Estimates from a network trained on simulations for possibly hypothetical materials (not calculations):

crystal	symmetry	theory	highest polar longitudinal frequency [cm-1]
Ag1 As2 Na1 Th1	P3m1	ML-r2SCAN and r2SCAN+rVV10	213
Br2 Eu1 H2 Hf2 N2	C2/c	ML-r2SCAN+rVV10 and r2SCAN	1857
phosphorus pentoxide (P2O5)	Cm	ML-r2SCAN meta-GGA	1425
Ba5 Bi1 C3 Ir1 O10 Sr2	P2_1/c	ML-r2SCAN and r2SCAN+rVV10	1638